Within ML-r2SCAN meta-GGA, La<sub>3</sub>Hf<sub>7</sub>Ge<sub>7</sub>B<sub>2</sub> [#139] is found to have an E<sub>f</sub> of -0.80 eV/atom.